Estimated by a model fitted to DFT

{"compound": "I4/mmm NbGa3(101) on Fm-3m Ni(100)", "method": "surrogate r2SCAN+rVV10", "work of separation [J m-2]": 4.08}